Machine-learning estimates, not calculations

Task: estimate the ML-HSE result for arsenic at the gallium position adjacent to sodium at the zinc position (As_Ga–Na_Zn) in monoclinic InGaZnO₄ (IGZO) in P2/m (ordered alloy).
Answer: binding energy (positive if they attract) (between neutral defects) 2.92 eV

Q: What does ML-HSE give for interstitial manganese adjacent to a titanium self-interstitial (Mnᵢ–Tiᵢ) in rutile titanium dioxide in P4₂/mnm?
A: The binding energy (positive if they attract) (between neutral defects) is 0.64 eV.